Neural-network predictions.

ML-r2SCAN gives Nb2Si2NiRh (space group C2/m) a permittivity at 633 nm (ε1) of 5. ML-r2SCAN gives LaIr2SnGe (space group P4/nmm, no. 129) a permittivity at 633 nm (ε1) of 1. ML-r2SCAN gives K6PtF12 (space group R-3, no. 148) a permittivity at 633 nm (ε1) of 2. ML-r2SCAN predicts that Sr2Pd6BiGe (space group I-4, no. 82) has a permittivity at 633 nm (ε1) of 0. ML-r2SCAN gives Y2MgZn3In4 (space group P-4m2) a permittivity at 633 nm (ε1) of -1. ML-r2SCAN predicts that KNb12C8Se8 (space group P-3m1, no. 164) has a permittivity at 633 nm (ε1) of 5. ML-r2SCAN predicts that ZrCoP (space group P21/m, no. 11) has a permittivity at 633 nm (ε1) of 6. ML-r2SCAN predicts that La3Pt5Ge (space group Imma, no. 74) has a permittivity at 633 nm (ε1) of 2.